ML estimates for real and hypothetical materials:

[ML-r²SCAN+rVV10 with HSE06 band edges] cubic HfN(100)/orthorhombic Sr₂SnS₄(100) (remark: this method failed a lab check): electron barrier = 0.58 eV
[ML-r²SCAN+rVV10 with HSE06 band edges] orthorhombic ScAlO₃(001) deposited on orthorhombic Sr₂SnS₄(100): valence offset (film less substrate) = -1.03 eV
[ML-r²SCAN+rVV10] amorphous Hf₀.₇₁Al₀.₂₉O₁.₆₄₁N₀.₁₄₃ (remark: a learned potential made the glass): formation energy = -3.42 eV/atom
[ML-r²SCAN+rVV10 with HSE06 band edges] Os(0001) on a HfSiO₄(101) substrate: electron barrier = 3.99 eV
[ML-r²SCAN and r²SCAN+rVV10] lead fluoride (P2₁2₁2₁): electronic permittivity = 3.34
[ML-r²SCAN+rVV10 with HSE06 band edges] ML PdS₂/RhTe₂ (remark: this method failed a lab check): electron barrier = 0.96 eV
[ML-r²SCAN with HSE06 band edges] ScPt/β-Ga₂O₃(010) Schottky junction (remark: this method failed a lab check): electron barrier = 0.10 eV
[ML-HSE06 hybrid DFT] CaLaCuSe2S (Cmcm): estimated band gap = 1.95 eV
[ML-r²SCAN+U] Y₂NCrO₆ (P2₁/c): hole mass = 4.6 m_e
[ML-r²SCAN+U] Ni₂IrO₅ (C2/c): plasma frequency = 1.12 eV
[ML-r2SCAN meta-GGA] Ag₂InTeS₂ (Cc): formation energy = -0.28 eV per atom
[ML-r2SCAN meta-GGA] amorphous Sn50Ga25In25 oxide (remark: a learned potential made the glass): static dielectric constant = 14.4
[ML-RPBE] Pd2Ir3In3 (P-62m), (20-21) surface: surface energy = 1.08 J/m²
[ML-r²SCAN+rVV10] BaCaMgTe₃ (Cmcm), calculated at 300 K: isotopically pure lattice thermal conductivity = 1.32 W/(m K)
[ML-r2SCAN meta-GGA] Hf in Cu at 400 K: free energy of segregation to grain boundaries = -0.88 eV
[ML-r²SCAN+rVV10] bilayer PbBi2I4 (remark: this method failed a lab check): work of separation = 0.205 J/m²